Estimates, from a fitted model

For each compound: ML-estimated thermal conductivity [W/(m K)]; ML-estimated enthalpy of formation [eV/atom]; ML-estimated modulus of rigidity [GPa]; ML-estimated Debye temperature [kelvin]
strontium iron antimonide SrFe5Sb3 3.1, -0.24, 32, 250
potassium silver sulfide KAgS 1.1, -0.79, 16, 220
Bi3PO7 1.2, -1.7, 33, 260
GeIrS3 (space group R-3) 10, -0.49, 35, 280
Sr3Zn3SiGeC3 2.1, -0.28, 47, 360
F7KNaP 1.2, -3.0, 11, 280
Mg3Sc2Ge3O12 (space group No. 230) 4.9, -2.9, 76, 620
barium strontium vanadium oxide Ba2Sr3V2O10 1.8, -3.1, 35, 340